Within ML-r²SCAN, La14Zn2Cu7Au [P4/mbm] is found to have a density of 6.84 g/cm³.
LiPdF6 [R-3, no. 148] was studied in ML-r²SCAN, where its density equals 4.07 g/cm³.